Estimates, from a fitted model

For each compound: ML-estimated second-order elastic constant C12 [GPa]; ML-estimated modulus of elasticity [GPa]; ML-estimated volume per atom [Å³]; ML-estimated formation enthalpy [eV/atom]; ML-estimated thermal conductivity k [W m⁻¹ K⁻¹]
Cs5K3ReCl12 is 9 16.7 34.0 -1.98 0.52
F$_6$Se is 3.4 10.6 14.77 -1.62 1.5
SrYCrWO6 is 110 215 11.91 -2.90 3.1
Al$_2$F$_7$K is 42 111 12.21 -3.77 4.7
Ag$_3$Br$_3$Cl$_6$MnRb$_2$ is 17 19.2 27.7 -1.18 0.36
AsGaSe$_4$ is 3.3 31.9 26.7 -0.34 1.6
Hf1.92Ta0.08B is 90 242 15.97 -0.56 24
As$_3$Cr$_4$Cs$_3$Sb$_2$ is 16 45.9 27.9 -0.38 2.4
Cu$_7$Sn is 110 134 12.96 -0.03 110
Au0.564Fe0.376O is 120 137 12.39 -0.86 8
Mg2N is 58 110 14.32 -0.71 60
LaNi (Pm$\bar{3}$m, No. 221) is 47 39.1 22.9 -0.26 20
NaCaF3 is 29 78 13.81 -3.72 3.7
K$_3$O$_4$Ta is 27 43.6 18.56 -2.51 1.7
Hf0.9Zr0.1C0.87 is 100 424 13.13 -1.09 32
Ag$_3$Al is 90 80 16.51 -0.09 130
Mg3Fe2Ge3O12 is 110 200 10.48 -2.29 5.9
Sn$_{0.99}$Ge$_{0.01}$ (I4$_1$/amd, No. 141) is 48 51 27.3 -0.04 58
Cl$_3$GaO$_9$ is 15 34.5 14.46 -0.38 2.2
Mn2.51Fe0.15Rh5B2 is 160 221 12.20 -0.42 14
ordered Li$_2$VBi$_3$Se$_{4.5}$S$_{3.5}$ is 26 43.6 23.7 -0.68 0.59
Li$_{12}$NNaO$_{11}$Zn$_2$ is 47 103 9.55 -1.88 2.4
V$_{0.6}$Cr$_{0.4}$ is 130 160 13.03 -0.03 48
ClLiO$_3$ is 16 38.6 12.67 -0.78 1.7
NbCu is 140 157 14.93 0.01 42
Ga$_3$Na$_6$P$_3$Sb$_2$ is 18 41.1 24.3 -0.47 1.6
La$_{1.97}$Sr$_{0.03}$AgO$_4$ is 110 146 15.21 -2.79 6.6
Ag0.97Au0.03 is 90 86 17.07 0.00 360
H$_{0.04}$Al$_{0.76}$Co$_{6.32}$W$_{0.88}$ is 170 267 11.51 -0.09 21
Cs2AgLaBr6 (Fm-3m) is 14 21.5 37.0 -1.90 0.34
CaFeLi is 22 32.0 23.4 0.05 19
LaN$_2$Si$_2$ is 80 196 15.13 -1.06 10